Rough figures, taken from calculations and perturbed at random

With approximate DFT-HSE06, we obtain for a complex of a magnesium substitutional on titanium and an aluminum substitutional on titanium (Mg_Ti–Al_Ti) in rutile TiO₂ (P4₂/mnm, #136) (remark: sensitive to the host's soft mode; the host may rearrange around Al_Ti–Mg_Ti(+1)) a donor level (0/+1) below Ec of 2.53 eV.

With approximate DFT-r2SCAN, we obtain for diffusion of interstitial molybdenum in 4H-SiC (P6₃mc, #186) (neutral) (remark: The lowest form's or the saddle's largest moves, in the smaller cell and then in HSE06, add up to over 0.8 Å, so HSE06's value is less sure; If the spin changes on the way, to 2 unpaired electrons, the barrier in r2SCAN could be as low as 3.34 eV) a (0 0 1) in-plane migration barrier of 3.56 eV.